Crystal & Symmetry & Functional & Static relative permittivity \\
\hline
tetragonal ZnSc$_2$Se$_4$ & #82 & ML-r²SCAN & 11.3 \\
Li2SO4 & P21/c & ML-r²SCAN & 4.63 \\
cubic Sn$_2$SiO$_4$ & #198 & ML-r²SCAN & 14.9 \\
tetragonal Ba$_{24}$Mn$_7$GaO$_{40}$ & #119 & ML-r2SCAN+U and HSE06 & 22.1 \\
orthorhombic YOCl & #62 & ML-r²SCAN & 10.9 \\
monoclinic Ba$_2$DyUO$_6$ & #12 & ML-r2SCAN+U and HSE06 & 22.6 \\
monoclinic BiRuTe & #14 & ML-r2SCAN+rVV10 & 36.9 \\
orthorhombic TbAsO$_4$ & #22 & ML-r2SCAN0 & 9.1 \\
tetragonal TlGa$_2$O$_3$F$_3$ & #129 & ML-r²SCAN & 13.9 \\
TlUO2(SbO4)·4H2O & P4/n & ML-r2SCAN and r2SCAN+rVV10 & 8.6 \\
monoclinic Na$_2$Y$_2$B$_2$TeO$_{10}$ & #14 & ML-r²SCAN & 9.5 \\
triclinic Lu$_5$GaS$_9$ & #2 & ML-r2SCAN and HSE06 & 12.2 \\
orthorhombic Sr$_2$CdTeS$_2$O$_{12}$ & #36 & ML-r²SCAN & 11.5 \\
Cu3NbSe2S2 & Cmm2 & ML-r2SCANh & 6.47 \\
monoclinic Sr$_2$Ge$_3$O$_8$ & #4 & ML-r²SCAN & 8.7 \\
triclinic Be$_2$Zn$_2$ClF$_7$ & #2 & ML-r²SCAN & 5.08 \\
monoclinic (NF$_3$)$_2$·HF & #5 & ML-r²SCAN & 3.87 \\
monoclinic AgCoO$_2$ & #11 & ML-r2SCAN+U and HSE06 & 9.6 \\
cubic CrPSe & #198 & ML-HSE06+D3 & 14.5 \\
tetragonal MnSnGeO$_5$ & #133 & ML-r2SCAN+U and HSE06 & 10.7 \\
Bi6ZnO8(SO4)2 & C2 & ML-r2SCAN and HSE06 & 27.1 \\
Lu2Ge2O7 & C2/m & ML-r2SCANh & 9.8 \\
orthorhombic KBaPS$_4$ & #62 & ML-r2SCAN and r2SCAN+rVV10 & 9.1 \\
monoclinic LiAgGa$_2$S$_4$ & #7 & ML-r2SCAN and r2SCAN+rVV10 & 7.9 \\